Machine-learning estimates for materials that may not exist (not calculations):

ML-r²SCAN gives Y5Pd3Ga2 (Cmmm) an estimated band-gap energy of 0.00 eV.

ML-vdW-DF3-opt2 predicts that BeLi$_6$S$_2$Sb (I4/mmm) has an estimated band-gap energy of 0.03 eV.

ML-r2SCAN+rVV10 predicts that BaLaPtTe$_3$ (Cmcm) has an estimated band-gap energy of 0.00 eV.

ML-r²SCAN predicts that ZnMoN2 (Pna21) has an estimated band-gap energy of 0.00 eV.